Al$_3$V$_2$C (P6$_3$/mmc); ML-r²SCAN+rVV10; interband contribution to ε$_2$ at 0.5 eV 45.4